Approximate values: calculated results with some random noise added.

The short answer is that the approximate DFT (r2SCAN) lowest energy found relative to the nearest pair (charge +4, 3.79 Å apart) for Si on Zn's site next to a vacancy of O in wurtzite ZnO (P63mc) (remark: Si_Zn–v_O(+4) may not be converged) is 0.0 eV.
Within approximate DFT (r2SCAN), the lowest energy found relative to the nearest pair (charge -4, 4.41 Å apart) for the complex formed by a Ge vacancy and Si replacing Ge in rutile GeO2 (P42/mnm, #136) (remark: Si_Ge–v_Ge(-4) may not be converged; Si_Ge–v_Ge can rearrange into a lower defect) comes to about 0.19 eV.
For the complex formed by O replacing As and In replacing Ga in GaAs, approximate DFT (r2SCAN) gives the lowest energy found relative to the nearest pair (charge +1, 4.7 Å apart) as 0.51 eV.
In this work, the lowest energy found relative to the nearest pair (charge +2, 5.67 Å apart) for the complex formed by Se replacing As and Se replacing As in GaAs at the approximate DFT (r2SCAN) level is -0.2 eV.
For the complex formed by C on a lattice site and Bi on a lattice site in Ge, the lowest energy found relative to the nearest pair (charge +1, 4.71 Å apart) expected from approximate DFT (r2SCAN) is about 0.3 eV.
In approximate DFT (r2SCAN), the lowest energy found relative to the nearest pair (charge +2, 4.21 Å apart) associated with the complex formed by F replacing O and F replacing O in ZrSiO4 (I41/amd, #141) is -0.04 eV.
Evaluating the lowest energy found relative to the nearest pair (charge 0, 4.75 Å apart) for the complex formed by an O vacancy and C replacing O in baddeleyite (ZrO2) with approximate DFT (r2SCAN) gives 0.9 eV.
We report the approximate DFT (r2SCAN) lowest energy found relative to the nearest pair (charge +2, 4.52 Å apart) for the complex formed by S on a lattice site and Ge on a lattice site in Si as 0.02 eV.
In the case of the complex formed by Sb on a lattice site and Bi on a lattice site in Si, the lowest energy found relative to the nearest pair (charge +2, 3.85 Å apart) from approximate DFT (r2SCAN) is about -0.49 eV.
Approximate DFT (r2SCAN) lowest energy found relative to the nearest pair (charge 0, 3.83 Å apart) for the complex formed by Zr replacing In and N replacing O in bixbyite In2O3 (Ia-3, #206): 0.4 eV.
